compound  space group  method  mean linear thermal expansion at 300 K by r2SCAN [10⁻⁶/K]
Ti2Zr3C4  C2/m, No. 12  ML-r2SCAN, quasi-harmonic to first order  5.4